# Output of a DFT surrogate for known or invented materials (not calculations)

Nd2ThS5 in Pnma by ML-r2SCAN+rVV10 and r2SCAN → polaron effective mass mp* (holes) 0.92 m0
Li5Be2SbAs2 in C2/c by ML-r2SCAN+rVV10 and r2SCAN → polaron effective mass mp* (holes) 0.45 m0
Ag2(SeO3)2(SeO4) in Cmc21 by ML-r2SCAN+rVV10 and r2SCAN → polaron effective mass mp* (holes) 11.6 m0
YTaO4 in I-4m2 by ML-DFT (r2SCAN) → polaron effective mass mp* (holes) 7.7 m0
Na9ZnSnSb5 in Pnma by ML-r2SCAN+rVV10 and r2SCAN → polaron effective mass mp* (holes) 0.66 m0
RuSe2 in Pa-3 by ML-DFT (r2SCAN) → polaron effective mass mp* (holes) 1.38 m0
TlLuS2 in R-3m by ML-r2SCAN+rVV10 and r2SCAN → polaron effective mass mp* (holes) 0.47 m0
In3GaSeS3 in Pm by ML-r2SCAN+rVV10 and r2SCAN → polaron effective mass mp* (holes) 0.82 m0
ordered Sn0.25Ge0.5Si0.25 in I-42d by ML-DFT (r2SCAN) → polaron effective mass mp* (holes) 0.189 m0
ordered In0.6Al0.4N in R3m by ML-DFT (r2SCAN) → polaron effective mass mp* (holes) 2.07 m0
Ca4Ac2Cu17B16AuS40 in Cmcm by ML-DFT (r2SCAN) → polaron effective mass mp* (holes) 1.87 m0
RbSrLuTeO6 in P-1 by ML-DFT (r2SCAN) → polaron effective mass mp* (holes) 10.5 m0
CaIn2S4 in Cccm by ML-r2SCAN+rVV10 and r2SCAN → polaron effective mass mp* (holes) 1.25 m0
KFePo3Se11 in Cc by ML-DFT (r2SCAN) → polaron effective mass mp* (holes) 1.58 m0
Sn2ClF3 in C2221 by ML-DFT (r2SCAN) → polaron effective mass mp* (holes) 4.1 m0
RbYTe2 in R-3m by ML-DFT (r2SCAN) → polaron effective mass mp* (holes) 0.67 m0
Hf4Ti2AgB3O18 in C2 by ML-DFT (r2SCAN) → polaron effective mass mp* (holes) 7.0 m0
BaPrSiH in P3m1 by ML-DFT (r2SCAN) → polaron effective mass mp* (holes) 0.79 m0
LaSi3As5 in P21212 by ML-r2SCAN+rVV10 and r2SCAN → polaron effective mass mp* (holes) 0.46 m0
Y2CuS4 in P21/c by ML-DFT (r2SCAN) → polaron effective mass mp* (holes) 1.98 m0
Sr(H2PO2)2 in Ccce by ML-r2SCAN+rVV10 and r2SCAN → polaron effective mass mp* (holes) 5.9 m0
Ac2TeS2 in Immm by ML-r2SCAN+rVV10 and r2SCAN → polaron effective mass mp* (holes) 1.26 m0
ordered Mg0.5Zn0.5GeAs2 in I-4 by ML-DFT (r2SCAN) → polaron effective mass mp* (holes) 0.232 m0
InMn2SbO6 in R3 by ML-DFT (r2SCAN) → polaron effective mass mp* (holes) 7.9 m0
ordered Mg0.6Cd0.4O in P63/mmc by ML-DFT (r2SCAN) → polaron effective mass mp* (holes) 5.4 m0
LaSc5N6 in C2/m by ML-DFT (r2SCAN) → polaron effective mass mp* (holes) 0.66 m0
Rh2WTe4 in I-42m by ML-r2SCAN+rVV10 and r2SCAN → polaron effective mass mp* (holes) 0.79 m0
Mg2CdSe3 in P63/mcm by ML-DFT (r2SCAN) → polaron effective mass mp* (holes) 1.26 m0
As2Te2O in R3m by ML-r2SCAN+rVV10 and r2SCAN → polaron effective mass mp* (holes) 0.54 m0
GaSiAs3 in Pnma by ML-DFT (r2SCAN) → polaron effective mass mp* (holes) 0.282 m0
Cs2CuVO4 in Fddd by ML-r2SCAN+rVV10 and r2SCAN → polaron effective mass mp* (holes) 14.9 m0
β-ZrNI by ML-r2SCAN+rVV10 and r2SCAN → polaron effective mass mp* (holes) 0.78 m0